{"formula": "AgSrSbS3", "sg": "#198", "xc": "ML-r2SCAN meta-GGA", "formation enthalpy [eV per atom]": -0.98}